Estimated by a model fitted to DFT

Q: What does ML-r2SCAN+rVV10 give for PbTe (100) (Fm-3m) on BeAl2O4 (010) (Pnma)?
A: The work of separation is 0.78 J m-2.

Q: What does ML-r2SCAN+rVV10 give for Cr (110) (Im-3m) on Ta (100) (Im-3m)?
A: The work of separation is 3.78 J m-2.

Q: What does ML-r2SCAN+rVV10 give for Cu3Sn (100) (Pmmn) on YScO3 (110) (Pnma) (remark: this method failed a lab check: work of separation)?
A: The work of separation is 0.95 J m-2.

Task: estimate the ML-r2SCAN+rVV10 result for ZrC (100) (Fm-3m) on V2AlC (0001) (P63/mmc).
Answer: work of separation 3.93 J m-2

Q: What does ML-r2SCAN+rVV10 give for BaTiO3 (010) (Amm2) on Sr2NBr (10-14) (R-3m)?
A: The work of separation is 0.74 J m-2.

Q: What does ML-r2SCAN+rVV10 give for LaCuO2 (01-12) (R-3m) on CsN3 (112) (I4/mcm)?
A: The work of separation is 0.73 J m-2.

Task: estimate the ML-r2SCAN+rVV10 result for NbN (10-12) (P-6m2) on ZnTe (110) (F-43m) (remark: this method failed a lab check: work of separation).
Answer: work of separation 2 J m-2

Q: What does ML-r2SCAN+rVV10 give for Ti3Al (20-21) (P63/mmc) on MgMoN2 (10-10) (P63/mmc) (remark: this method failed a lab check: work of separation)?
A: The work of separation is 2.66 J m-2.

Task: estimate the ML-r2SCAN+rVV10 result for LaNi2 (111) (Fd-3m) on B6P (0001) (R-3m) (remark: this method failed a lab check: work of separation).
Answer: work of separation 3.08 J m-2

Task: estimate the ML-r2SCAN+rVV10 result for Cmcm CaTi2O4(010) on Pna21 ZnCl2(110) (remark: this method failed a lab check: work of separation).
Answer: work of separation 1.39 J m-2

Task: estimate the ML-r2SCAN+rVV10 result for Im-3m Cr(100) on R-3m KDyS2(0001) (remark: this method failed a lab check: work of separation).
Answer: work of separation 0.29 J m-2

Q: What does ML-r2SCAN+rVV10 give for F-43m TbNiSb(110) on F-43m GaP(110)?
A: The work of separation is 1.44 J m-2.